A fitted model's guesses (not simulated directly).

crystal, method, remark, contact angle θ [°]
Na(110) on LiTaO3(10−10) (lithium niobate structure), ML-r2SCAN+rVV10, this method failed a lab check, 0
osmium(0001) coating on trigonal boria-structured boron oxide (01−11), ML-r2SCAN+rVV10, this method failed a lab check, 148
nickel(001) coating on Mn5Si3-structured pentatitanium trisilicide (10−10), ML-r2SCAN+rVV10, this method failed a lab check, 49
Cu(111) on C-ended Ti3AlC(001) (antiperovskite structure), ML-r2SCAN+rVV10, this method failed a lab check, 52